Surrogate-model predictions for real and hypothetical materials (not simulated directly).

ML-HSE06 predicts that Na3ScIn2S6 [C2/m, no. 12] has a predicted band gap of 2.90 eV.
ML-HSE06 predicts that Bi3AlTe6 [Cmc21, no. 36] has a predicted band gap of 0.90 eV.
ML-HSE06 gives C7H9ClN4O4S [P-1, no. 2] a predicted band gap of 4.08 eV.
ML-HSE06 gives Ca3GdScAl2O8 [Pmc21] a predicted band gap of 1.81 eV.
ML-HSE06 predicts that ZnSc3O6 [R-3] has a predicted band gap of 0.00 eV.
ML-HSE06 predicts that Pd2TiO4 [P4322, no. 95] has a predicted band gap of 1.98 eV.
ML-HSE06 gives Pd2FeS2 [Ibam, no. 72] a predicted band gap of 0.00 eV.
ML-HSE06 gives HgAl4As3PSe [R3m] a predicted band gap of 1.91 eV.